Estimates, from a fitted model

Table. ML-estimated bandgap [eV].
K7Ga2AsSe8, 2.2
Pr2NBr3 (Ibam), 3.3
CI2, 2.5
Ca10Mg2P9, 1.9
Mo0.4W0.6Se2 (P63/mmc), 1.6
ZnIn2Se3.82Te0.18, 1.8
Ca3Zn9Ge6Se22S2, 2.2
Pb0.63Sn0.37S, 0.8
BiTeRu, 0.17
CrS3, 1.1
Ca3SmRhO6, 2.5
Na4Y3W4B3O23, 4.0
EuHgGe0.75Si0.25Se4, 2.0
CsTa2AsSe10, 1.3
KLuTe2, 2.5
WSe1.8S0.2, 1.7